Approximate values from a learned model for materials that may not exist (not simulated directly)

With ML-r2SCAN+U, we obtain for calcium manganese oxide (CaMnO<sub>2</sub>) in Pmmn, No. 59 (T = 300 K) a lattice thermal conductivity κ<sub>l</sub> in the absence of isotopic disorder of 5 W/(m·K).

Calculations on Sc2SeO6 in P42/mnm (temperature: 300) with ML-r²SCAN yield a direction-averaged phonon thermal conductivity of the isotopically pure crystal at 300 K from the Boltzmann transport equation with r2SCAN of 14 W/(m·K).

Calculations on Co<sub>2</sub>CuPoTe<sub>3</sub>O<sub>16</sub> in Cm, No. 8 (T = 300 K) with ML-r²SCAN yield a lattice thermal conductivity κ<sub>l</sub> in the absence of isotopic disorder of 8 W/(m·K).

Calculations on lithium chromium zirconium sulfide (LiCrZrS<sub>4</sub>) in Imma, No. 74 with ML-r2SCAN+rVV10 yield a direction-averaged phonon thermal conductivity of the isotopically pure crystal at 300 K from the Boltzmann transport equation with r2SCAN of 7 W/(m·K).

Calculations on calcium bismuth niobium oxide (Ca<sub>2</sub>BiNbO<sub>6</sub>) in R3, No. 146 (T = 300 K) with ML-r²SCAN yield a lattice thermal conductivity κ<sub>l</sub> in the absence of isotopic disorder of 2.7 W/(m·K).

Calculations on LaWO<sub>4</sub>Cl in P2<sub>1</sub>/c, No. 14 (temperature: 300) with ML-r²SCAN yield a direction-averaged phonon thermal conductivity of the isotopically pure crystal at 300 K from the Boltzmann transport equation with r2SCAN of 1.3 W/(m·K).

With ML-r²SCAN, we obtain for Ba<sub>2</sub>Mn<sub>2</sub>As<sub>2</sub>O in C2/m, No. 12 a direction-averaged phonon thermal conductivity of the isotopically pure crystal at 300 K from the Boltzmann transport equation with r2SCAN of 3 W/(m·K).

Calculations on Sr2Ca4Ta2NbCr3O18 in P21/c (at 300 K) with ML-r2SCAN+U yield a lattice thermal conductivity κ<sub>l</sub> in the absence of isotopic disorder of 5 W/(m·K).

With ML-r²SCAN, we obtain for Ca<sub>6</sub>AcNdRh<sub>2</sub>O<sub>12</sub> in P-1, No. 2 (T = 300 K) a lattice thermal conductivity κ<sub>l</sub> in the absence of isotopic disorder of 2.0 W/(m·K).

With ML-r2SCAN+U, we obtain for Sr<sub>6</sub>ScFe<sub>3</sub>Co<sub>2</sub>O<sub>13</sub> in Cmcm, No. 63 (T = 300 K) a lattice thermal conductivity κ<sub>l</sub> in the absence of isotopic disorder of 4 W/(m·K).

Calculations on sodium magnesium tin phosphide (NaMg<sub>2</sub>SnP<sub>3</sub>) in R3m, No. 160 (T = 300 K) with ML-r²SCAN yield a lattice thermal conductivity κ<sub>l</sub> in the absence of isotopic disorder of 4 W/(m·K).

With ML-r2SCAN+U, we obtain for lithium manganese chromium fluoride (Li<sub>8</sub>Mn<sub>7</sub>CrF<sub>48</sub>) in Aea2, No. 41 (T = 300 K) a lattice thermal conductivity κ<sub>l</sub> in the absence of isotopic disorder of 1.3 W/(m·K).

Calculations on MnS2 in P42/mnm (at 300 K) with ML-r2SCAN+U yield a lattice thermal conductivity κ<sub>l</sub> in the absence of isotopic disorder of 17 W/(m·K).

Calculations on AlZnCdCuS<sub>4</sub> in I-42m, No. 121 with ML-r2SCAN+rVV10 yield a direction-averaged phonon thermal conductivity of the isotopically pure crystal at 300 K from the Boltzmann transport equation with r2SCAN of 7 W/(m·K).

With ML-r2SCAN+U, we obtain for magnesium iron tin oxide (MgFeSnO<sub>4</sub>) in Imma, No. 74 (T = 300 K) a lattice thermal conductivity κ<sub>l</sub> in the absence of isotopic disorder of 18 W/(m·K).

With ML-r2SCAN+U, we obtain for Ba<sub>2</sub>Cr<sub>2</sub>Bi<sub>4</sub>P<sub>4</sub>O<sub>21</sub> in P-3, No. 147 (T = 300 K) a lattice thermal conductivity κ<sub>l</sub> in the absence of isotopic disorder of 1.4 W/(m·K).

With ML-r2SCAN+rVV10, we obtain for indium protactinium oxide (InPaO<sub>4</sub>) in I4<sub>1</sub>/a, No. 88 a direction-averaged phonon thermal conductivity of the isotopically pure crystal at 300 K from the Boltzmann transport equation with r2SCAN of 4 W/(m·K).

With ML-r²SCAN, we obtain for CdBeS2 in I-42d a direction-averaged phonon thermal conductivity of the isotopically pure crystal at 300 K from the Boltzmann transport equation with r2SCAN of 9 W/(m·K).

Calculations on potassium cerium yttrium selenide (K<sub>3</sub>CeY<sub>2</sub>Se<sub>6</sub>) in P6<sub>1</sub>22, No. 178 with ML-r2SCAN+rVV10 yield a direction-averaged phonon thermal conductivity of the isotopically pure crystal at 300 K from the Boltzmann transport equation with r2SCAN of 2.6 W/(m·K).

With ML-r²SCAN, we obtain for potassium lanthanum oxide (KLaO<sub>2</sub>) in C2/c, No. 15 (T = 300 K) a lattice thermal conductivity κ<sub>l</sub> in the absence of isotopic disorder of 3 W/(m·K).

With ML-r2SCAN+rVV10, we obtain for gallium indium sulfide (GaInS<sub>3</sub>) in Cmc2<sub>1</sub>, No. 36 (T = 300 K) a lattice thermal conductivity κ<sub>l</sub> in the absence of isotopic disorder of 5 W/(m·K).

Calculations on calcium cadmium arsenide (Ca<sub>2</sub>CdAs<sub>2</sub>) in Cmc2<sub>1</sub>, No. 36 with ML-r2SCAN+rVV10 yield a direction-averaged phonon thermal conductivity of the isotopically pure crystal at 300 K from the Boltzmann transport equation with r2SCAN of 2.0 W/(m·K).

With ML-r²SCAN, we obtain for strontium cobalt nitride (Sr<sub>3</sub>CoN<sub>3</sub>) in P6<sub>3</sub>/m, No. 176 (T = 300 K) a lattice thermal conductivity κ<sub>l</sub> in the absence of isotopic disorder of 5 W/(m·K).

With ML-r2SCAN+rVV10, we obtain for LaSn3SiP3S12 in P1 (at 300 K) a lattice thermal conductivity κ<sub>l</sub> in the absence of isotopic disorder of 0.6 W/(m·K).